Compound	Space group	System	Functional	Formation energy of a close antisite pair [eV]
YSc2Al9O18	P4/mmm	Sc and Al on each other's sites, charge: 0	ML-r²SCAN	0.4
KCr3S3	Fmmm	Cr and K on each other's sites, charge: 0	ML-r2SCAN+rVV10	3.6
Zn₆HgSb₂Te₆	R3̄m	one zinc and one mercury atom with their lattice sites swapped, charge: 0	ML-r2SCAN+rVV10	0.8
Tl₇AlP₈	F4̄3m	one aluminum and one thallium atom with their lattice sites swapped, charge: 0	ML-r2SCAN+rVV10	-0.2